These calculated values have been blurred a little, so none is exact

m-HfO2, C substitutional on O next to a Ti substitutional on Hf (C_O–Ti_Hf) by approximate HSE06 hybrid DFT (remark: C_O–Ti_Hf(+6) may not be converged) -> transition level (6+/4+) above E_v 2.22 eV
alpha-Al2O3 (#167), Ca substitutional on Al next to a Ge substitutional on Al (Ca_Al–Ge_Al) by approximate HSE06 hybrid DFT -> donor level (+/0) above E_v 1.38 eV